Values estimated by a neural network for real and hypothetical materials (not calculations)

ML-r2SCAN meta-GGA predicts that MnSn2S4 (space group Pnma) has an electron effective mass m* of 0.79 m_e.
ML-r2SCAN meta-GGA predicts that Fr2PuO4 (space group I4/mmm) has an electron effective mass m* of 3.9 m_e.
ML-r2SCAN meta-GGA gives KNa4Ca4V4O16F (space group I-4) an electron effective mass m* of 8.3 m_e.
ML-r2SCAN meta-GGA gives Na6Be3(BO3)4 (space group R3c) an electron effective mass m* of 0.58 m_e.
ML-r2SCAN meta-GGA predicts that Ac8Ti3GeTe3WO32 (space group Cm) has an electron effective mass m* of 2.09 m_e.
ML-r²SCAN+rVV10 gives CuBCl4 (space group P-42c) an electron effective mass m* of 0.72 m_e.
ML-r²SCAN+U gives Mn4Tl4NiGeO12 (space group C2/c) an electron effective mass m* of 0.79 m_e.
ML-r²SCAN+rVV10 gives Si12H9Br3N2Sn (space group P-1) an electron effective mass m* of 1.17 m_e.
ML-r²SCAN+U+rVV10 gives TiV5IBrO11 (space group P1) an electron effective mass m* of 6.7 m_e.
ML-r2SCAN meta-GGA gives ZnCd3Hg2Se6 (space group Cm) an electron effective mass m* of 0.068 m_e.
ML-HSE06 with spin-orbit coupling where it matters, over all directions gives Ca4CdO5 (space group R3m) an electron effective mass m* of 0.46 m_e.
ML-r²SCAN+rVV10 predicts that C39H31NO4S (space group P1) has an electron effective mass m* of 10.5 m_e.
ML-r²SCAN+rVV10 gives Cs8MnAl2Cd2Te10 (space group R32) an electron effective mass m* of 0.96 m_e.
ML-r²SCAN+U predicts that Cs6NpPa2Co6O18 (space group P-1) has an electron effective mass m* of 21.5 m_e.
ML-r²SCAN+U gives ZnCoO3 (space group C2/c) an electron effective mass m* of 6.1 m_e.
ML-r²SCAN+rVV10 gives ordered K1.5Na0.5Te (space group P4/mnc) an electron effective mass m* of 0.29 m_e.